Output of a DFT surrogate for materials that may not exist:

[ML-HSE] Sr3InN3 (Amm2): estimated bandgap = 1.0 eV
[ML-HSE] Nb2(SO4)(TeO3)2 (C2/c): estimated bandgap = 3.8 eV
[ML-HSE] CdPtO2(OH)2 (C2/m): estimated bandgap = 3.3 eV
[ML-DD-r²SCANH with spin-orbit coupling] YO2 (C2): estimated bandgap = 6.9 eV
[ML-HSE] C28H29ClCuF3O4 (P1): estimated bandgap = 3.8 eV
[ML-HSE] CsAcF4 (R-3m): estimated bandgap = 8.3 eV
[ML-PBE0] MgAcGaTiO6 (P4/nmm): estimated bandgap = 5.4 eV
[ML-HSE] BiSc4Ti3NbO16 (P-1): estimated bandgap = 3.7 eV